Learned estimates of DFT results for known or invented materials:

Calculations on Co10SnGe2O16 (R-3m, rhombohedral) with ML-r2SCAN+U and HSE06 yield a static dielectric constant of 10.4.

Calculations on AgTeAs2S4 (P-3m1, trigonal) with ML-HSE06 yield an estimated band gap of 0.00 eV.

Calculations on DyCu2Ge2 (I4/mmm) with ML-r2SCAN (remark: 4f levels left out) yield an estimated band gap of 0.00 eV.

With ML-r2SCAN, we obtain for CoRh2Pd6 (Fmmm, orthorhombic) a plasma frequency of 5.62 eV.

Calculations on the Li3Ac12ZnNi3O25 (110) surface (P21/c, monoclinic) (from the bulk band edges) with ML-HSE06 yield an ionization energy of 4.47 eV.

Calculations on NaWS4 (P1, triclinic) with ML-r2SCAN+rVV10 yield a formation energy of -0.76 eV per atom.

With ML-r2SCAN, we obtain for melt-quenched amorphous 56.5SiO2-13B2O3-19.2MgO-11.3GeO2 (mol%) (remark: a learned potential made the glass) a static dielectric constant of 4.90.

With ML-r2SCAN+rVV10, we obtain for melt-quenched amorphous 66.7GeO2-17Al2O3-16.4SnO2 (mol%) (remark: a learned potential made the glass) a formation energy of -2.08 eV/atom.

Calculations on amorphous Cu51Sr42N7 with ML-r2SCAN (remark: a learned potential made the glass) yield a density of 4.53 g/cm³.

With ML-r2SCAN+rVV10, we obtain for the Y5Te2 (100) surface (Cmcm, orthorhombic) a surface energy of 1.01 J/m².

Calculations on the TiWB2 (100) surface (I41md, tetragonal) with ML-r2SCAN yield a surface energy of 3.69 J/m².

Calculations on the GeS(001) (Pnma)/AlSb(110) (F-43m) heterojunction with ML-r2SCAN+rVV10 with HSE06 band edges yield a valence offset (film less substrate) of -0.29 eV.

With ML-r2SCAN+rVV10 with HSE06 band edges, we obtain for RhTe2/1L MoSSe (S side down) (remark: this method failed a lab check) an electron barrier of 0.59 eV.

Calculations on Ba2Mg2Bi2O (P63/mmc, hexagonal) with ML-r2SCAN+rVV10 (remark: without LO-TO splitting) yield a highest zone-center phonon of 526 cm⁻¹.

Calculations on ordered In1.75Ga0.25BiCl6 (P-1, triclinic) (calculated at 300 K) with ML-r2SCAN+U yield an isotopically pure lattice thermal conductivity of 0.284 W/(m K).

Calculations on Mg16Pd14Pt6Au (P4/mmm, tetragonal) with ML-r2SCAN yield a plasma frequency of 5.45 eV.

With ML-r2SCAN+U+rVV10, we obtain for Rb2MnMo2PbF14 (R3, rhombohedral) an estimated band gap of 3.56 eV.

With ML-r2SCAN+rVV10, we obtain for the (100) surface of LiTi(CO3)(PO4) (P21) an ionization energy of 8.06 eV.

Calculations on bilayer TiGeSe with ML-r2SCAN+rVV10 (remark: this method failed a lab check) yield a work of separation of 0.465 J/m².

With ML-HSE06 with spin–orbit coupling, we obtain for the Ge0.5625Si0.4375/Ge0.5Si0.5 heterojunction on a (001) Si substrate (remark: this method failed a lab check) an electron barrier from the first layer into the second of -0.02 eV.

With ML-r2SCAN, we obtain for ordered Zn0.5Cd0.5Se0.75S0.25 (Pmn21, orthorhombic) an electronic permittivity by r2SCAN of 6.14.

Calculations on Al2Sn10P5Cl3O20 (P42/mnm, tetragonal) with ML-r2SCAN+rVV10 yield an electron effective mass of 1.06 electron masses.

Calculations on Y2GeRuO8 (C2, monoclinic) with ML-r2SCAN yield a hole mass of 6.7 m_e.

Calculations on Ca6Ti3Zn10Pd11Pt12 (P63/mmc, hexagonal) with ML-r2SCAN yield a formation energy of -0.77 eV per atom.

Calculations on Mn3CrO6 (R-3, rhombohedral) with ML-r2SCAN+U+rVV10 (remark: without LO-TO splitting) yield a highest zone-center phonon of 668 cm⁻¹.

With ML-r2SCAN with HSE06 band edges, we obtain for the ZrCu5/β-Ga2O3(100) contact (remark: this method failed a lab check) an electron barrier of 0.24 eV.

Calculations on the Tl(BrO3)3 (10-10) surface (P63, hexagonal) (from the bulk band edges) with ML-r2SCAN yield an ionization energy of 8.66 eV.

With ML-r2SCAN, we obtain for a-Co68B18Ni14 (remark: a learned potential made the glass) a formation energy of 0.04 eV/atom.

Calculations on Pd8Sn2Sb (Immm, orthorhombic) with ML-r2SCAN yield a bulk modulus of 149 GPa.

Calculations on Zn4Ag3Sb4Br21 (P4/mmm) with ML-r2SCAN yield a shear modulus of 6.2 GPa.

With ML-r2SCAN with HSE06 band edges, we obtain for the ErAs/6H-SiC(0001) contact (remark: this method failed a lab check; 4f levels left out) an electron barrier of 1.39 eV.

Calculations on Hf(0001)/1L InSe with ML-r2SCAN+rVV10 with HSE06 band edges (remark: this method failed a lab check) yield an electron barrier of 0.98 eV.